Machine-learning estimates, not calculations

ML-estimated HSE06 run on tetragonal rutile SnO2, first-neighbour pair formed by an extra Mn atom between lattice sites and Si on the Sn sublattice finished: binding energy (positive if they attract) (Fermi level at the valence band's top) = 0.62 eV
estimated HSE06 run on α-quartz SiO2, 1NN complex of F at a site normally held by O with the P_O substitutional defect finished: binding energy (positive if they attract) (F_O(+1) + P_O(0) → F_O–P_O(+1)) = 0.97 eV
estimated HSE06 run on cubic diamond (C), Ni at an interstitial site and a single Sc atom replacing C side by side finished: binding energy for Sc_C(+1) + Ni_i(+1) → Sc_C–Ni_i(+2) = 1.91 eV
estimated HSE06 run on wurtzite GaN, C on N's site next to Y on Ga's site finished: energy lowering upon pairing, C_N(+3) + Y_Ga(0) + 2 h⁺ → C_N–Y_Ga(+5) = 0.85 eV